According to ML-r2SCAN+rVV10, amorphous boron-nitrogen (85 at.% B and 15 at.% N, 2.316 g/cc) (remark: a learned potential made the glass) has an average bond distance of 1.726 Å.

According to ML-r2SCAN+rVV10, a-Ge21.1Al12Na4.5O62.4 (remark: a learned potential made the glass) has an average bond distance of 1.882 Å.

According to ML-r2SCAN+rVV10, a-Al14.9Sr10.4Hf9.6Sc5.2O59.8 (remark: a learned potential made the glass) has an average bond distance of 2.166 Å.

According to ML-r2SCAN+rVV10, amorphous Sr51C20H29 at 1.916 g/cm³ (remark: a learned potential made the glass) has an average bond distance of 2.680 Å.

At the ML-r2SCAN+rVV10 level, amorphous germanium-arsenic-antimony-selenium (17 at.% Ge, 14 at.% As, 7 at.% Sb and 62 at.% Se) (remark: a learned potential made the glass) shows an average bond distance of 2.437 Å.

At the ML-r2SCAN+rVV10 level, a-Ge2Te7Se (remark: a learned potential made the glass) shows an average bond distance of 2.666 Å.

According to ML-r2SCAN+rVV10, a-Te28.5Al4.5Y1.4O65.7 (remark: a learned potential made the glass) has an average bond distance of 1.949 Å.

According to ML-r²SCAN, cobalt-molybdenum-boron-phosphorus metallic glass (52 at.% Co, 13 at.% Mo, 19 at.% B and 16 at.% P) (remark: a learned potential made the glass) has an average bond distance of 2.426 Å.

At the ML-r2SCAN+rVV10 level, a-Al23.3Ga18.4Ti3.1O27.6N27.6 (remark: a learned potential made the glass) shows an average bond distance of 1.903 Å.

At the ML-r²SCAN level, amorphous Ni79W11Al10 (remark: a learned potential made the glass) shows an average bond distance of 2.514 Å.

At the ML-r2SCAN+rVV10 level, a-La17.8Si14.8Bi4.4O63 (remark: a learned potential made the glass) shows an average bond distance of 2.249 Å.

At the ML-r2SCAN+rVV10 level, amorphous In45Ga30Sn25 oxide (remark: a learned potential made the glass) shows an average bond distance of 2.067 Å.

At the ML-r2SCAN+rVV10 level, amorphous Ag34Ga29Se37 (remark: a learned potential made the glass) shows an average bond distance of 2.637 Å.

According to ML-r2SCAN+rVV10, a-Al20.8Ga10.8In8.4O60 (remark: a learned potential made the glass) has an average bond distance of 1.913 Å.

At the ML-r2SCAN+rVV10 level, amorphous indium-antimony-sulfur (32 at.% In, 30 at.% Sb and 38 at.% S) (remark: a learned potential made the glass) shows an average bond distance of 2.692 Å.

At the ML-r2SCAN+rVV10 level, a-Hf21.4Y6.9Ti6.2O65.5 (remark: a learned potential made the glass) shows an average bond distance of 2.125 Å.